Neural-network predictions for known or invented materials (not calculations):

[ML-r²SCAN shifted to the HSE06 gap] orthorhombic Rb2ZnHF3 [Immm]: Abbe number = 60.0
[ML-r²SCAN+U shifted to the HSE06 gap] tetragonal HfMn6NiPb2O18 [I4/m]: Abbe number = 10.2
[ML-r²SCAN+U shifted to the HSE06 gap] tetragonal K2NiWO2(PO4)2 [P41212]: Abbe number = 31.2
[ML-r²SCAN+rVV10 shifted to the HSE06 gap] orthorhombic VTe3H15C3O16 [Cmcm]: Abbe number = 41.7
[ML-r²SCAN+rVV10 shifted to the HSE06 gap] monoclinic Ge5H3BrO2 [P21/c]: Abbe number = 8.6
[ML-r²SCAN shifted to the HSE06 gap] Cs3Zn5Br3O10 [P4]: Abbe number = 32.1
[ML-r²SCAN shifted to the HSE06 gap] Na3Ba(CO3)(PO4) [P21]: Abbe number = 68
[ML-r²SCAN+U+rVV10 shifted to the HSE06 gap] monoclinic CaGa2Br8 [C2/m]: Abbe number = 27.6
[ML-r²SCAN shifted to the HSE06 gap with spin–orbit coupling] tetragonal BiZn2VO6 [P42/mcm]: Abbe number = 19.6
[ML-r²SCAN shifted to the HSE06 gap] monoclinic terbium orthoniobate [C2/c]: Abbe number = 36.5
[ML-r²SCAN shifted to the HSE06 gap] orthorhombic Gd8Co7H3F42 [Cmmm]: Abbe number = 50.8
[ML-r²SCAN with independent particles and HSE06's gap] monoclinic praseodymium orthoniobate [C2/c]: Abbe number = 36.1
[ML-r²SCAN+rVV10 shifted to the HSE06 gap] monoclinic C18H16Te2S4 [P21/c]: Abbe number = 8.0
[ML-r²SCAN+rVV10 shifted to the HSE06 gap] C4H14Br4Pd2Pb [P-1]: Abbe number = 12.6
[ML-r²SCAN+U shifted to the HSE06 gap] trigonal KMgCrF6 [P-31c]: Abbe number = 84
[ML-r²SCAN shifted to the HSE06 gap] cubic Cr2MgNpO6 [Fm-3m]: Abbe number = 17.7